Machine-learning estimates, not calculations

At the ML-estimated r2SCAN level, Ni migration by the vacancy mechanism in SiC (space group P63mc) (4H, on Si's site, paired with a vacancy of Si, charge -2) shows a rate-limiting migration barrier of 3.46 eV. According to surrogate HSE06, an extra, interstitial C atom next to interstitial H in zinc-blende GaAs (space group F-43m) has a binding energy for C_i(-1) + H_i(+1) → C_i–H_i(0) of 1.87 eV. At the ML-HSE06 level, the Y_Hf-O_i complex in monoclinic HfO2 shows a neutral-state association energy of 1.08 eV. According to ML-HSE06, the Ca_Si-Ge_Si complex in α-quartz SiO2 (remark: shallow levels aren't counted) has a location of ε(-1/-2) above the valence band edge of 3.2 eV. At the surrogate HSE06 level, substitutional Se on the O sublattice paired with substitutional Zn on the Al sublattice in α-Al2O3 shows a binding energy of the +4 complex of 1.62 eV. At the ML-HSE06 level, the Li_Si-F_i complex in diamond cubic Si (space group Fd-3m) (remark: shallow levels aren't counted) shows a +1/0 ionization level above the VBM of 0.19 eV. At the surrogate HSE06 level, a complex of Li at a Ga site and a vacant Ga site in wurtzite GaN (space group P63mc) (remark: shallow levels aren't counted) shows an energy of the -1/-2 transition above the valence band top of 1.89 eV. At the ML-predicted HSE06 level, Y on B's site next to interstitial N in bulk hexagonal BN (remark: shallow levels aren't counted) shows an energy of the -2/-3 transition below the conduction band bottom of 0.82 eV.